Machine-learning estimates, not calculations

surrogate HSE06 gives the Be_Al-Zn_Al complex in θ-Al2O3 (remark: shallow levels aren't counted) a location of ε(-1/-2) above the valence band edge of 1.82 eV. ML-estimated HSE06 gives N on C's site next to interstitial Li in 4H-SiC (space group P63mc) (remark: shallow levels aren't counted) a transition level above valence band (+2/0) of 2.28 eV. ML-predicted HSE06 predicts that Pd on Si's site next to interstitial Cu in c-Si (remark: shallow levels aren't counted) has a thermodynamic 0/-1 level above the valence band of 0.85 eV. ML-estimated HSE06 predicts that the nearest-neighbour pair of the Cu_In substitutional defect and W substituting for In in zinc-blende InP (remark: shallow levels aren't counted) has a position of the +1/0 level above the VBM of 0.77 eV. ML-estimated HSE06 gives C on the O site paired with Li at a Si site in α-quartz SiO2 (remark: shallow levels aren't counted) a transition level above valence band (-1/-3) of 6.3 eV. ML-estimated HSE06 predicts that the Sc_Al-Si_N complex in wurtzite AlN (remark: shallow levels aren't counted) has a +5/+4 level, VBM-referenced of 0.03 eV. estimated HSE06 predicts that the Li_B-Na_B pair in h-BN (remark: shallow levels aren't counted) has a transition level above valence band (0/-1) of 2.44 eV. ML-predicted HSE06 predicts that one Zn atom in place of a host Ga atom immediately neighbouring substitutional Mn on the Ga site in wurtzite GaN (space group P63mc) (remark: shallow levels aren't counted) has a transition level above valence band (-1/-2) of 2.28 eV.